Estimates, from a fitted model

# ML-estimated band gap [eV]; ML-estimated thermal conductivity κ [W/(m K)]; ML-estimated T_m [K]; ML-estimated Debye temperature [kelvin]; ML-estimated static dielectric constant
tetragonal Ca3Ti2O7 [I4/mmm] | 3.43 2.77 2076 610 120
TiIn0.2Fe1.8O5 | 2.01 5.01 1695 570 27
NaGdSe2 | 3.02 2.19 1669 230 14
Cs3Y3Hg3Bi4Se15 | 1.49 0.377 1154 160 27
CsBa6HoV4S18 | 1.34 0.59 1383 210 13
TiSeO | 0.51 4.20 1490 300 37
Sn0.36Ge0.64Se | 0.96 0.91 853 200 27
YTlS2 | 2.08 1.46 1578 230 23
VBr4I | 1.47 0.71 446 110 5.8
CuIn0.44Al0.56S2 | 2.35 2.64 1432 320 9
TaIrGe0.94Zn0.06 | 1.54 7.6 2031 300 23
LiInSi0.94Se0.06O4 | 5.21 3.84 1701 520 9
KGeBiSe4 | 1.45 0.58 877 160 21
InGa4BiTe9 | 0.79 0.70 954 180 21
La0.26Y0.74H3 | 2.34 4.00 1322 490 20
Er6Zn4HgTe14 | 1.00 0.85 1393 180 15